The (101) face of SrZnCd2S4 in I-42m (from the bulk band edges) was studied in ML-HSE06 hybrid DFT, where its ionization potential (IP) equals 5.94 eV.

A neutral S vacancy defect in Sn3S5 in Cc (μ_S at the S-rich limit) was studied in ML-r2SCAN meta-GGA, where its defect formation energy equals 0.90 eV.

Within ML-r2SCAN meta-GGA, amorphous Ta89In8Ga3 oxide (remark: a learned potential made the glass) is found to have a zero-frequency dielectric constant of 18.2.

Within ML-r2SCAN with HSE06's shift, glassy Si20.2La9.1Ti5.6O65.2 (remark: a learned potential made the glass; this method failed a lab check) is found to have a predicted E_Tauc of 4.64 eV.

Pt3Ge(101) deposited on MgF2(110) was studied in ML-r2SCAN+rVV10 with HSE06 band edges (remark: this method failed a lab check), where its E_c − E_F at the interface equals 3.43 eV.

the KNbO3–K0.5Ag0.5Nb0.75Sb0.25O3 heterointerface, coherently strained to (001)-oriented LaScO3 was studied in an ML model of a dielectric-dependent hybrid with spin–orbit coupling (remark: this method failed a lab check), where its CBM of the second layer relative to the first layer equals 0.10 eV.

CuInS2(101) with a WS2(0001) overlayer was studied in ML-r2SCAN+rVV10 with HSE06 band edges, where its VBM of the film relative to the substrate equals 0.35 eV.

the Sr(111)/La-terminated X1 oxyorthosilicate-structured La2SiO5(010) interface was studied in ML-r2SCAN+rVV10 with HSE06 band edges, where its E_c − E_F at the interface equals 1.17 eV.

Within ML-r2SCAN+rVV10, the Te_C–C_Te double antisite in Ti8Cu4Te15PC2 in C2/m (charge: 0) is found to have a ΔE for site exchange of a nearby atom pair of 3.29 eV.

the Al0.6875In0.3125N–ZnO heterointerface, coherently strained to (0001)-oriented GaN was studied in ML-HSE06 with spin–orbit coupling (remark: this method failed a lab check), where its CBM of the second layer relative to the first layer equals -0.19 eV.

ML PtTe2 in contact with In(101) was studied in ML-r2SCAN+rVV10 with HSE06 band edges (remark: this method failed a lab check), where its E_c − E_F at the interface equals 0.60 eV.

The (11-20) face of Na2Mg5Ta6In8N4 in P3m1 was studied in ML-BEEF-vdW, on RPBE's structures, where its E_ads of CH3 (BEEF-vdW) equals 0.17 eV.

amorphous Ru58Ta23La19 oxide was studied in ML-r2SCAN meta-GGA (remark: a learned potential made the glass), where its predicted bandgap with tail states equals 2.60 eV.

KCo4Si4 in P4/mmm was studied in ML-r2SCAN meta-GGA, where its ΔH_f equals -0.21 eV/atom.

Within ML-r2SCAN+rVV10, the (010) face of Ac3InSn2Se8 in C2/m is found to have a surface energy of 0.52 J m⁻².

CdVF4 in C2/c was studied in ML-r2SCAN+U, where its hole effective mass m_p* equals 19.0 m₀.

Within ML-r2SCAN with HSE06 band edges, Rh replacing Sc in Sc6TeO12 in R-3 (at the chemical potential limit most favorable to the defect) (remark: further charges may be stable) is found to have a ΔH_f (E_F = E_VBM + E_g/2) of 0.93 eV.

Cs2BaNpTe4 in P2/m was studied in ML-r2SCAN+rVV10, where its conduction-band effective mass equals 6.0 m₀.

Within ML-r2SCAN+rVV10, Na4Li2SbCl21 in P-1 is found to have a conduction-band effective mass of 3.6 m₀.

Within ML-r2SCAN meta-GGA, Ba2ZnSiIrPdRh in C2 is found to have a shear modulus of elasticity of 25.9 GPa.

TlLiAg2Cl6 in P1 was studied in ML-HSE06 hybrid DFT, where its predicted E_gap equals 1.97 eV.

The (0001) face of SnGeO in P63/mmc was studied in ML-RPBE, where its DFT (RPBE) adsorption energy for N* equals 1.37 eV.

Within ML-r2SCAN meta-GGA, Pa2NiB10 in Pbam is found to have an intrinsic resistivity at 300 K of 28.4 μΩ·cm.

Cu3Al(100) on TmOI(001) was studied in ML-r2SCAN+rVV10 (remark: this method failed a lab check), where its work of separation W_sep equals 0.29 J m⁻².